Approximate values: calculated results with some random noise added.

Property: binding energy (positive if they attract) (between neutral defects); system: a complex of a P substitutional on Si and a P substitutional on Si in 3C-silicon carbide; approximate HSE value: -0.4 eV.
Question: For the tetragonal CdZnTe2(100) [zincblende (110)]/tetragonal HgCdTe2(001) [zincblende (100)] heterojunction, what is the conduction offset (film less substrate) in approximate r²SCAN+rVV10 with HSE06 band edges? Answer: 1.53 eV.
For the transition level above valence band (0/-2) of a complex of a Mg substitutional on Al and a Ca substitutional on La in rhombohedral lanthanum aluminate (R-3c, #167), approximate PBE0 yields 0.5 eV.
Going by approximate r²SCAN+rVV10 with HSE06 band edges, the electron barrier from the lower sheet into the upper for monolayer InOCl stacked on monolayer SnS2 should be 0.7 eV.
The short answer is that the approximate r²SCAN+rVV10 with HSE06 band edges valence offset (film less substrate) for the orthorhombic ScAlN2(110) [wurtzite (10-10)]/hexagonal CdS(11-20) heterojunction is -0.17 eV.
